Machine-learning estimates, not calculations

{"compound": "fcc Cu (100) on a TiSi2 (021) (Cmcm) substrate", "method": "ML-estimated r2SCAN+rVV10", "work of interfacial separation [J/m^2]": 3.03}
{"compound": "trigonal Se (10-10) on a rhombohedral Fe2O3 (0001) substrate", "method": "ML-estimated r2SCAN+rVV10", "work of interfacial separation [J/m^2]": 0.65}
{"compound": "trigonal TiS2 (0001) on a trigonal MgBe2N2 (0001) substrate", "method": "ML-estimated r2SCAN+rVV10", "work of interfacial separation [J/m^2]": 0.53}
{"compound": "orthorhombic Ni2Ge (101) on a hexagonal PdTe (0001) substrate", "method": "ML-estimated r2SCAN+rVV10", "work of interfacial separation [J/m^2]": 2.44}
{"compound": "rhombohedral PdCoO2 (01-12) on a D03 LaMg3 (111) substrate", "method": "ML-estimated r2SCAN+rVV10", "work of interfacial separation [J/m^2]": 3.06}
{"compound": "Na (110)/IrO2 (110) stack", "method": "ML-estimated r2SCAN+rVV10", "remark": "this method has passed no lab check, and failed one on pairs that react", "work of separation (WoS) [J/m^2]": 2.2}
{"compound": "1T-PdTe2 (0001) on a trigonal Ni2In3 (10-10) substrate", "method": "ML-estimated r2SCAN+rVV10", "work of interfacial separation [J/m^2]": 1.44}
{"compound": "hexagonal Na3As (0001) on a cubic LiCl (100) substrate", "method": "ML-estimated r2SCAN+rVV10", "work of interfacial separation [J/m^2]": 0.3}
{"compound": "tetragonal TaMoN (001) on a cubic VN (100) substrate", "method": "ML-estimated r2SCAN+rVV10", "work of interfacial separation [J/m^2]": 1.45}
{"compound": "β′-TaRu (101) on a trigonal Ti2O (0001) substrate", "method": "ML-estimated r2SCAN+rVV10", "work of interfacial separation [J/m^2]": 4.83}
{"compound": "B2 ErMg (110) on a tetragonal BaTiO3 (100) substrate", "method": "ML-estimated r2SCAN+rVV10", "remark": "this method failed a lab check: work of separation", "work of interfacial separation [J/m^2]": 2.6}
{"compound": "Pd (001)/TaC (001) stack", "method": "ML-estimated r2SCAN+rVV10", "remark": "this method has passed no lab check, and failed one on pairs that react", "work of separation (WoS) [J/m^2]": 3.32}
{"compound": "rhombohedral BiFeO3 (11-20) on a perovskite NdRhO3 (100) substrate", "method": "ML-estimated r2SCAN+rVV10", "work of interfacial separation [J/m^2]": 3.01}
{"compound": "orthorhombic TiSi (001) on a cubic ZnSe (110) substrate", "method": "ML-estimated r2SCAN+rVV10", "remark": "this method failed a lab check: work of separation", "work of interfacial separation [J/m^2]": 0.78}
{"compound": "cubic ZrRu (110) on a cubic SrTl (110) substrate", "method": "ML-estimated r2SCAN+rVV10", "work of interfacial separation [J/m^2]": 2.16}
{"compound": "Fd-3m YPt2(110) on Pm-3m LuMg(100)", "method": "ML-estimated r2SCAN+rVV10", "work of interfacial separation [J/m^2]": 4.22}